Estimated by a model fitted to DFT

cubic TbHg(100)/orthorhombic perovskite GdGaO3(100) was studied in ML-r²SCAN+rVV10 (remark: this method failed a lab check: work of separation), where its interfacial work of separation equals 1.99 J m-2. Within ML-r²SCAN+rVV10, tetragonal CrO2(101)/grossite CaAl4O7(100) (remark: this method failed a lab check: work of separation) is found to have an interfacial work of separation of 1.67 J m-2. cubic Laves phase YRh2(110)/pyrochlore Gd2Sn2O7(110) was studied in ML-r²SCAN+rVV10 (remark: this method failed a lab check: work of separation), where its interfacial work of separation equals 2.15 J m-2. Within ML-r²SCAN+rVV10, I4/mmm NbGa3(112) on Cmcm ScSi(111) is found to have an interfacial work of separation of 2.45 J m-2. Within ML-r²SCAN+rVV10, TaC(001) (rock salt structure) covered by Pb(111) (remark: this method has passed no lab check, and failed one on pairs that react) is found to have an interfacial work of separation of 1.01 J m-2. rhombohedral Ni3Se2(10-11)/rhombohedral PdCoO2(01-12) was studied in ML-r²SCAN+rVV10, where its interfacial work of separation equals 1.48 J m-2. rhombohedral B(01-12)/wolframite-type InNbO4(010) was studied in ML-r²SCAN+rVV10, where its interfacial work of separation equals 3.32 J m-2. Within ML-r²SCAN+rVV10, tetragonal Nb5Te4(110)/trigonal PtSe2(0001) is found to have an interfacial work of separation of 0.4 J m-2. hexagonal Mo2GaC(0001)/anti-K2NiF4-type Ca4P2O(101) was studied in ML-r²SCAN+rVV10 (remark: this method failed a lab check: work of separation), where its interfacial work of separation equals 2.21 J m-2. Within ML-r²SCAN+rVV10, hexagonal MoN(10-10)/spinel ZnCr2O4(100) (remark: this method failed a lab check: work of separation) is found to have an interfacial work of separation of 3.03 J m-2. Within ML-r²SCAN+rVV10, rhombohedral SmSI(0001)/cubic Rb2O(111) is found to have an interfacial work of separation of 0.45 J m-2. Within ML-r²SCAN+rVV10, C49 ZrSi2(001)/cubic Nb3Sn(100) is found to have an interfacial work of separation of 3.23 J m-2. Within ML-r²SCAN+rVV10, Ti(0001) on MgB-ended MgB2(10−14) (aluminium diboride structure) (remark: this method has passed no lab check, and failed one on pairs that react) is found to have an interfacial work of separation of 3.83 J m-2. tetragonal MoB(001)/tetragonal Ti4O5(001) was studied in ML-r²SCAN+rVV10, where its interfacial work of separation equals 2.85 J m-2. Within ML-r²SCAN+rVV10, body-centered cubic Li(100)/trigonal Li2ZrF6(20-21) (remark: this method failed a lab check: work of separation) is found to have an interfacial work of separation of 0.53 J m-2. Within ML-r²SCAN+rVV10, F-43m AlP(100) on Pnma Sb2S3(101) is found to have an interfacial work of separation of 0.87 J m-2. cubic Ir(111)/orthorhombic Sb2Se3(100) was studied in ML-r²SCAN+rVV10 (remark: this method failed a lab check: work of separation), where its interfacial work of separation equals 1.88 J m-2. trigonal SrZn2P2(0001)/tetragonal Ba2HfS4(110) was studied in ML-r²SCAN+rVV10, where its interfacial work of separation equals 0.47 J m-2. Within ML-r²SCAN+rVV10, LiYF4(112) (scheelite structure) covered by Pb(001) (remark: this method failed a lab check: a work of adhesion's change between two substrates) is found to have an interfacial work of separation of 0.25 J m-2. Within ML-r²SCAN+rVV10, Si-terminated Mo5Si3(110) (W5Si3 structure) covered by Cu(001) (remark: this method has passed no lab check, and failed one on pairs that react) is found to have an interfacial work of separation of 3.18 J m-2. cubic Mo3Si(100)/hexagonal BaNiO3(11-20) was studied in ML-r²SCAN+rVV10 (remark: this method failed a lab check: work of separation), where its interfacial work of separation equals 3.51 J m-2. TaSi2(10−11) (C40 structure) covered by Li(110) was studied in ML-r²SCAN+rVV10 (remark: this method has passed no lab check, and failed one on pairs that react), where its interfacial work of separation equals 1.99 J m-2. Within ML-r²SCAN+rVV10, β-BeO2H2(001)/tetragonal BPO4(100) is found to have an interfacial work of separation of 0.64 J m-2. Within ML-r²SCAN+rVV10, cubic LaPb3(110)/cubic Mg2Sn(110) (remark: this method failed a lab check: work of separation) is found to have an interfacial work of separation of 1.38 J m-2. Within ML-r²SCAN+rVV10, tetragonal ZrS(001)/cubic NaF(100) (remark: this method failed a lab check: work of separation) is found to have an interfacial work of separation of 0.33 J m-2. Within ML-r²SCAN+rVV10, Al(111) on Ga-ended Ti2GaC(0001) (211 MAX structure) (remark: this method has passed no lab check, and failed one on pairs that react) is found to have an interfacial work of separation of 2.12 J m-2. Within ML-r²SCAN+rVV10, Fm-3m Pb(111) on P63/mmc Ti3Al(10-10) is found to have an interfacial work of separation of 2.3 J m-2. Within ML-r²SCAN+rVV10, cubic KCl(100)/cubic AgBr(110) is found to have an interfacial work of separation of 0.33 J m-2. rhombohedral Ga2O3(01-12)/trigonal Rb2PtC2(10-10) was studied in ML-r²SCAN+rVV10, where its interfacial work of separation equals 0.56 J m-2. BaO-terminated BaZrO3(001) (cubic perovskite structure) covered by Hf(0001) was studied in ML-r²SCAN+rVV10 (remark: this method failed a lab check: a work of adhesion's change between two substrates), where its interfacial work of separation equals 1.23 J m-2. tetragonal YPO4(110)/rhombohedral Bi2Te3(0001) was studied in ML-r²SCAN+rVV10, where its interfacial work of separation equals 0.21 J m-2. Within ML-r²SCAN+rVV10, SiO2(001) (I-42d)/rhombohedral KLaTe2(10-14) is found to have an interfacial work of separation of 1.54 J m-2.